Surrogate-model predictions

[surrogate r2SCAN+rVV10] Ir (111) on a Ba2PbO4 (110) substrate (remark: this method failed a lab check: work of separation): ideal work of separation = 1.99 J m⁻²
[surrogate r2SCAN+rVV10] ScRh3 (110) on a TlBr (110) substrate (remark: this method failed a lab check: work of separation): ideal work of separation = 1.65 J m⁻²
[surrogate r2SCAN+rVV10] HgIn (10-14) on a SiC (100) [F-43m] substrate (remark: this method failed a lab check: work of separation): ideal work of separation = 2.91 J m⁻²
[surrogate r2SCAN+rVV10] Mg (0001) on a ScNbO4 (010) substrate (remark: this method failed a lab check: work of separation): ideal work of separation = 0.74 J m⁻²
[surrogate r2SCAN+rVV10] Nb3Ge (111) on a PtSe2 (0001) substrate: ideal work of separation = 2.41 J m⁻²
[surrogate r2SCAN+rVV10] Nb5Te4 (100) on a Pb2O3 (10-2) substrate (remark: this method failed a lab check: work of separation): ideal work of separation = 0.7 J m⁻²
[surrogate r2SCAN+rVV10] Fm-3m Al(111) on Pa-3 PdAs2(111): ideal work of separation = 2.24 J m⁻²
[surrogate r2SCAN+rVV10] Fd-3m LiGa(111) on Im-3m Li(111): ideal work of separation = 1.13 J m⁻²
[surrogate r2SCAN+rVV10] Nb (100) on a Pt3Si (110) substrate: ideal work of separation = 4.62 J m⁻²
[surrogate r2SCAN+rVV10] Tc (10-11) on a Si2N2O (100) substrate (remark: this method failed a lab check: work of separation): ideal work of separation = 3.06 J m⁻²
[surrogate r2SCAN+rVV10] HoHg (111) on a GaSb (110) substrate (remark: this method failed a lab check: work of separation): ideal work of separation = 1.87 J m⁻²
[surrogate r2SCAN+rVV10] WB (001) on a ThN (111) substrate: ideal work of separation = 4.02 J m⁻²
[surrogate r2SCAN+rVV10] I4/mcm Co2B(110) on Pmmn TaNi3(010): ideal work of separation = 5.09 J m⁻²
[surrogate r2SCAN+rVV10] Pm-3n Mo3Si(100) on Fm-3m NbN(100): ideal work of separation = 3.05 J m⁻²
[surrogate r2SCAN+rVV10] Ti-ended CaTiO3 (010)/Ce (111) interface (remark: this method failed a lab check: a work of adhesion's change between two substrates): ideal work of separation = 2.27 J m⁻²
[surrogate r2SCAN+rVV10] Zn2PN3 (100) on a SeO2 (100) substrate: ideal work of separation = 0.48 J m⁻²
[surrogate r2SCAN+rVV10] P6/mmm ThIr5(0001) on P-3m1 Pr2O2Se(0001) (remark: this method failed a lab check: work of separation): ideal work of separation = 2.05 J m⁻²
[surrogate r2SCAN+rVV10] Y4C5 (010) on a TaB (010) substrate: ideal work of separation = 4.2 J m⁻²
[surrogate r2SCAN+rVV10] ScPt (110) on a NdSb (100) substrate: ideal work of separation = 1.52 J m⁻²
[surrogate r2SCAN+rVV10] P63/mmc Zr3Al3C5(0001) on Fd-3m ZnAl2O4(111) (remark: this method failed a lab check: work of separation): ideal work of separation = 2.35 J m⁻²
[surrogate r2SCAN+rVV10] Hf5Si3 (0001) on a CaF2 (111) substrate (remark: this method failed a lab check: work of separation): ideal work of separation = 0.96 J m⁻²
[surrogate r2SCAN+rVV10] YSi (010)/CuPd (110) interface (remark: this method has passed no lab check, and failed one on pairs that react): ideal work of separation = 3.16 J m⁻²
[surrogate r2SCAN+rVV10] Ir (110) on a LaAsTe (001) substrate (remark: this method failed a lab check: work of separation): ideal work of separation = 2.67 J m⁻²
[surrogate r2SCAN+rVV10] CdTe (110) on an AgCl (100) substrate: ideal work of separation = 0.45 J m⁻²